# Neural-network predictions for real and hypothetical materials (not simulated directly)

When I41/amd TiO2(101) on P-3m1 Rb2PtC2(10-10) is calculated with ML-r2SCAN+rVV10, the interface dipole is 3.10 eV.

When a F-43m InSb (110)/R-3m NiCl2 (0001) stack is calculated with ML-r2SCAN+rVV10, the interface dipole is -0.35 eV.

When an I41/amd NbBO4 (110)/P21/m V2O5 (001) stack is calculated with ML-r2SCAN+rVV10, the interface dipole is 0.40 eV.

When an I4/mmm Pt2Si (101)/Fm-3m LiI (110) stack, coincidence cell 2 is calculated with ML-r2SCAN+rVV10, the interface dipole is 0.65 eV.